These calculated values have been blurred a little, so none is exact.

Turning to aluminum substituting for silicon next to aluminum substituting for silicon ($\mathrm{Al_{Si}}$–$\mathrm{Al_{Si}}$) in β-Si$_3$N$_4$, the approximate DFT-r2SCAN lowest energy found relative to the nearest-neighbour configuration for defects 3.89 Å apart in charge state -2 amounts to about -0.26 eV.
At the approximate DFT-r2SCAN level, the lowest energy found relative to the nearest-neighbour configuration for defects 5.67 Å apart in charge state -2 for Cu on Ga's site next to In on Ga's site in zinc-blende GaAs (F-43m) is 0.2 eV.
Turning to fluorine substituting for oxygen next to tungsten substituting for hafnium ($\mathrm{F_{O}}$–$\mathrm{W_{Hf}}$) in ordered Hf$_{0.5}$Zr$_{0.5}$O$_2$ (No. 7, an ordered alloy), the approximate DFT-r2SCAN lowest energy found relative to the nearest-neighbour configuration for defects 4.45 Å apart in charge state +3 amounts to -0.01 eV.
For phosphorus substituting for nitrogen next to a vacant gallium site ($\mathrm{P_{N}}$–$\mathrm{Va_{Ga}}$) in wurtzite GaN (remark: P_N–v_Ga can rearrange into a lower defect), approximate DFT-r2SCAN gives the lowest energy found relative to the nearest-neighbour configuration for defects 3.23 Å apart in charge state -3 as 1.06 eV.
The short answer is that the approximate DFT-r2SCAN lowest energy found relative to the nearest-neighbour configuration for defects 4.76 Å apart in charge state +3 for fluorine substituting for oxygen next to a vacant oxygen site ($\mathrm{F_{O}}$–$\mathrm{Va_{O}}$) in rutile SnO$_2$ is about -0.4 eV.
The approximate DFT-r2SCAN number for the lowest energy found relative to the nearest-neighbour configuration for defects 5.87 Å apart in charge state +2 of sulfur substituting for arsenic next to sulfur substituting for arsenic ($\mathrm{S_{As}}$–$\mathrm{S_{As}}$) in CuAu-I ordered In$_{0.5}$Ga$_{0.5}$As (an ordered alloy) is about -0.02 eV.
Density functional theory with approximate DFT-r2SCAN puts the lowest energy found relative to the nearest-neighbour configuration for defects 4.45 Å apart in charge state +4 for an oxygen divacancy ($\mathrm{Va_{O}}$–$\mathrm{Va_{O}}$) in rutile TiO$_2$ (remark: sensitive to the host's soft mode; v_O–v_O(+4) may not be converged) at 0.13 eV.
Checked the approximate DFT-r2SCAN lowest energy found relative to the nearest-neighbour configuration for defects 3.76 Å apart in charge state +1 for aluminum substituting for silicon next to a vacant oxygen site ($\mathrm{Al_{Si}}$–$\mathrm{Va_{O}}$) in Si$_2$N$_2$O (No. 36) and got about 0.56 eV.
Based on approximate DFT-r2SCAN, the lowest energy found relative to the nearest-neighbour configuration for defects 3.98 Å apart in charge state 0 for nitrogen substituting for sulfur next to rhenium substituting for molybdenum ($\mathrm{N_{S}}$–$\mathrm{Re_{Mo}}$) in molybdenite (MoS$_2$) (No. 194) is estimated at 0.33 eV.
For a system consisting of beryllium substituting for gallium next to nitrogen substituting for oxygen ($\mathrm{Be_{Ga}}$–$\mathrm{N_{O}}$) in β-Ga$_2$O$_3$, the approximate DFT-r2SCAN lowest energy found relative to the nearest-neighbour configuration for defects 4.34 Å apart in charge state -2 is about -0.74 eV.
In approximate DFT-r2SCAN, the lowest energy found relative to the nearest-neighbour configuration for defects 4.57 Å apart in charge state +2 associated with germanium substituting for zirconium next to a vacant oxygen site ($\mathrm{Ge_{Zr}}$–$\mathrm{Va_{O}}$) in monoclinic ZrO$_2$ (No. 14) is about 0.6 eV.
The approximate DFT-r2SCAN functional places the lowest energy found relative to the nearest-neighbour configuration for defects 5.91 Å apart in charge state +2 for oxygen substituting for phosphorus next to selenium substituting for phosphorus ($\mathrm{O_{P}}$–$\mathrm{Se_{P}}$) in zinc-blende InP at about -0.16 eV.
The entry for As on Si's site next to a vacancy of C in 4H-SiC (P63mc) records the approximate DFT-r2SCAN lowest energy found relative to the nearest-neighbour configuration for defects 3.61 Å apart in charge state +1 as 1.7 eV.
